Ca5S3O14 (Cmce), (001) surface, from the bulk band edges; ML-r2SCAN; ionization potential: 6.5 eV
Y17GdCu6O36 (Cm, no. 8); ML-r²SCAN+U; shear modulus: 61 GPa
Sc3IrAg2 (P-3m1, no. 164), (10-10) surface; ML-RPBE; adsorption energy of OOH by RPBE: 1.7 eV
Na2Sr3CeO6 (C2/m, no. 12), O_i migration, ion charge: 2, path: the easiest; ML-r²SCAN on a learned potential's paths; migration barrier: 1.0 eV
Sc2Mn3InFe3O12 (P4122, no. 91); ML-PBE0; predicted band gap: 2.9 eV
InScSe3 (C2/m, no. 12), Fe-for-Sc substitution (Fe_Sc); ML-r²SCAN+rVV10 with HSE06 band edges (remark: further charges may be stable); transition level above valence band (0/-1): 0.7 eV
Li3LaS3 (R-3), interstitial Cu; an ML model of the study of a defect (r²SCAN+rVV10, against HSE06's band edges) (remark: further charges may be stable); defect's formation energy in mid-gap, under the growth that favours it: 0.7 eV
Mo(110)/ferroelectric orthorhombic ZrO2(100) Schottky contact; ML-r²SCAN+rVV10 with HSE06 band edges (remark: this method failed a lab check); electron barrier: 1.3 eV
Cu3NbS3Se (Pnma); ML-r²SCAN and r²SCAN+rVV10; electronic permittivity: 6.7
Ag0.5Na0.5SbO3–KTaO3 heterointerface grown on SrTiO3(001); an ML model of a dielectric-dependent hybrid + spin-orbit coupling (remark: this method failed a lab check); electron barrier from the first layer into the second: 1.6 eV
WC(10-10)/IrAs3(100) Schottky contact; ML-r²SCAN+rVV10 with HSE06 band edges (remark: this method failed a lab check); electron barrier: 0.9 eV
Ti3Ga2 (P4/mbm, no. 127); ML-r2SCAN; resistivity at 300 K: 80 μΩ cm
Y2NpNiAs2Rh (P4/mmm, no. 123); ML-r2SCAN; formation energy: -1.1 eV per atom
Pb2S3 (Pnma, no. 62); ML-r²SCAN+rVV10; mean lattice thermal conductivity with one isotope of each element at 300 K by the Boltzmann equation in r2SCAN: 1.0 W/(m K)
non-crystalline zirconium strontium oxide (Zr0.69Sr0.31O1.69); ML-r²SCAN+rVV10 (remark: a learned potential made the glass); density: 5.1 g/cm³
In4Ga3B3O8 (R-3m); ML-r2SCAN; shear modulus: 25 GPa